Learned estimates of DFT results for known or invented materials (not calculations)

With ML-r²SCAN, we obtain for the PtIn2/AlGaSb2(001) interface an interfacial energy γ of 0.6 J/m^2.

With ML-r²SCAN with HSE06 band edges, we obtain for a Li interstitial defect (Li_i) in Ba2Si7C15 (#6) (remark: further charges may be stable) a trap level Et − Ev (+/0) of 1.2 eV.

Calculations on F at the O position (FO) in strontium oxide (#225) (in the growth regime where the defect forms most readily) with ML-r²SCAN with HSE06 band edges (remark: further charges may be stable) yield a formation energy for EF in the middle of the band gap of -1.2 eV.

Calculations on ZrPd6Cu2 (#189) with ML-r²SCAN yield an incompressibility of 170 GPa.

Calculations on amorphous silicon-selenium (31 at.% Si and 69 at.% Se) with ML-r²SCAN+D3 (remark: a learned potential made the glass) yield a predicted bandgap without tail states of 2.4 eV.

With ML-r²SCANh, we obtain for ZnGeWO6 (#60) an εs of 23.

Calculations on Ir(111) on NaTaO3(010) (orthorhombic perovskite structure) with ML-r²SCAN+rVV10 with HSE06 band edges yield a Schottky barrier Φn of 1.0 eV.

Calculations on single-layer HfS2 supported on RuAl(110) with ML-r²SCAN+rVV10 yield a rigid work of separation of 1.6 J/m^2.

Calculations on an isolated Si solute atom in body-centered cubic vanadium with ML-r²SCAN yield a solution energy relative to the elemental solute of -1.6 eV.

With ML-r²SCAN+rVV10, we obtain for amorphous Se22S78 (remark: a learned potential made the glass) an E of 11 GPa.

With ML-r²SCAN with HSE06's shift, we obtain for amorphous germanium-arsenic-selenium (42 at.% Ge, 32 at.% As and 26 at.% Se) (remark: a learned potential made the glass; this method failed a lab check) a predicted Tauc bandgap Eg of 0.6 eV.

With ML-r²SCAN, we obtain for LuScH2SeS2 (F222) a predicted energy band gap of 1.9 eV.

With ML-r²SCAN+rVV10 with HSE06 band edges, we obtain for Cmcm ZrSi2(010) on Pmc21 AlGaN2(010) [wurtzite (10-10)] (remark: this method failed a lab check) a Schottky barrier Φn of 1.6 eV.

Calculations on barium molybdate (#63) with ML-r²SCAN (remark: without LO-TO splitting) yield a highest Γ-point phonon frequency of 935 cm⁻¹.

With ML-HSE06, we obtain for Se at the P position (SeP) in RuP3 (#2) (remark: further charges may be stable) a trap level Et − Ev (+/0) of 1.8 eV.

Calculations on K on Hg's site in MgHg3S4 (P-43m) (in the growth that favours it most) with ML-r²SCAN+rVV10 with HSE06 band edges (remark: further charges may be stable) yield a formation energy for EF in the middle of the band gap of 1.5 eV.

With ML-r²SCAN, we obtain for MnSiCuIn (F-43m) an incompressibility of 99 GPa.

Calculations on ScHf2Si2(103) (#139) with ML-r²SCAN yield a surface energy per unit area of 1.8 J/m^2.

Calculations on La4Ga2Si8Bi3Sb3 (P-4m2) with ML-r²SCAN yield a Drude plasma frequency of 4.5 eV.

With ML-r²SCAN+rVV10 with HSE06 band edges, we obtain for NdTe(100) deposited on RbPrSe2(10-14) (remark: this method failed a lab check; 4f levels left out) a Schottky barrier Φn of 0.3 eV.

With ML-r²SCAN, we obtain for Cs2La10YTe2S9 (#150) an electron-phonon resistivity at 300 K of 67 micro-ohm cm.

Calculations on TaOBr (#194) with ML-r²SCAN+D4 yield a predicted energy band gap of 0.8 eV.

With ML-r²SCAN, we obtain for ZnAs2 (P41212) (remark: without LO-TO splitting) a highest Γ-point phonon frequency of 281 cm⁻¹.

With ML-r²SCAN, we obtain for SrMg5Al3 (#127) a predicted energy band gap of 0.0 eV.

With ML-r²SCAN+rVV10, we obtain for C15H16INO (P-1) an effective mass of holes of 8 m_e.

With ML-r²SCAN, we obtain for the (111) surface of RuAl2 (Fddd) (from the bulk band edges) an E_vac − E_VBM of 3.8 eV.

With ML-r²SCAN, we obtain for Gd4B4O11F2(110) (#15) a surface energy per unit area of 1.0 J/m^2.

With ML-HSE06 with spin–orbit coupling, we obtain for the Cd0.5Zn0.5S/AlP0.1875As0.8125 heterojunction, (110) orientation, at the in-plane lattice constant of GaAs (remark: this method failed a lab check) a conduction-band offset (second layer minus the first layer) of 0.5 eV.

With an ML model of a dielectric-dependent hybrid with spin–orbit coupling, we obtain for the Ba0.5Ca0.5Zr0.75Ge0.25O3/CaGeO3 heterojunction, (001) orientation, at the in-plane lattice constant of LaAl0.25Y0.75O3 (remark: this method failed a lab check) a valence-band offset (first layer minus the second layer) of -0.4 eV.

Calculations on Pt(001) on InTaO4(−111) (wolframite structure) with ML-r²SCAN+rVV10 (remark: this method failed a lab check) yield an interface separation energy of 1.3 J/m^2.

Calculations on SmAgTe2 (#156) with ML-r²SCAN+rVV10 yield an incompressibility of 49 GPa.

Calculations on Ag2CdSiTe4 (#82) with ML-HSE06 yield a predicted energy band gap of 1.5 eV.